Machine-learning estimates for known or invented materials (not first-principles results).

With ML-DD-RSH-CAM, we obtain for antisite Sc on the Ge sublattice (Sc<sub>Ge</sub>) in monoclinic Sc<sub>4</sub>GeO<sub>8</sub> (C2/m) (remark: further charges may be stable) a trap level E<sub>t</sub> − E<sub>v</sub> (0/−) of 1.79 eV.
Calculations on Li on Mg's site in MgAl2SiN4 (I-42m) with ML-r2SCAN with HSE06 band edges (remark: further charges may be stable) yield a trap level E<sub>t</sub> − E<sub>v</sub> (0/−) of 1.45 eV.
With ML-r2SCAN with HSE06 band edges, we obtain for a vacancy on the Cd sublattice (V<sub>Cd</sub>) in chalcopyrite CdSiP<sub>2</sub> (remark: further charges may be stable) a trap level E<sub>t</sub> − E<sub>v</sub> (0/−) of 0.30 eV.
With ML-r2SCAN with HSE06 band edges, we obtain for a vacancy on the O sublattice (V<sub>O</sub>) in orthorhombic P<sub>2</sub>O<sub>5</sub> (Pnma) (remark: further charges may be stable) a trap level E<sub>t</sub> − E<sub>v</sub> (0/−) of 5.47 eV.
With ML-r2SCAN+rVV10 with HSE06 band edges, we obtain for Mg on In's site in CdInAsS (R3m) (remark: further charges may be stable) a trap level E<sub>t</sub> − E<sub>v</sub> (0/−) of 0.02 eV.
With ML-r2SCAN+rVV10 with HSE06 band edges, we obtain for a vacancy on the Pt sublattice (V<sub>Pt</sub>) in orthorhombic Sr<sub>4</sub>PtAs<sub>2</sub> (Pmm2) (remark: further charges may be stable) a trap level E<sub>t</sub> − E<sub>v</sub> (0/−) of 1.00 eV.
Calculations on a substitutional Gd impurity at the Hf site (Gd<sub>Hf</sub>) in cubic HfOS (P2<sub>1</sub>3) with ML-DD-RSH-CAM (remark: further charges may be stable; 4f levels left out) yield a trap level E<sub>t</sub> − E<sub>v</sub> (0/−) of 0.31 eV.
With ML-HSE06 hybrid DFT, we obtain for a Ge self-interstitial (Ge<sub>i</sub>) in tetragonal Ni<sub>2</sub>GeO<sub>4</sub> (I4/mmm) (remark: further charges may be stable) a trap level E<sub>t</sub> − E<sub>v</sub> (0/−) of 3.35 eV.
Calculations on N on S's site in Sc2O2S (P63/mmc) with ML-HSE06 hybrid DFT (remark: further charges may be stable) yield a trap level E<sub>t</sub> − E<sub>v</sub> (0/−) of 1.05 eV.
Calculations on a substitutional Li impurity at the Ca site (Li<sub>Ca</sub>) in grossite CaAl<sub>4</sub>O<sub>7</sub> with ML-r2SCAN with HSE06 band edges (remark: further charges may be stable) yield a trap level E<sub>t</sub> − E<sub>v</sub> (0/−) of 1.45 eV.
Calculations on a substitutional Be impurity at the B site (Be<sub>B</sub>) in dolomite-type MgSn(BO<sub>3</sub>)<sub>2</sub> with ML-r2SCAN with HSE06 band edges (remark: further charges may be stable) yield a trap level E<sub>t</sub> − E<sub>v</sub> (0/−) of 1.93 eV.
With ML-DD-RSH-CAM, we obtain for Al_Sc in strontium scandium aluminum sulfide Sr2ScAlS5 (No. 36) (remark: further charges may be stable) a trap level E<sub>t</sub> − E<sub>v</sub> (0/−) of 3.37 eV.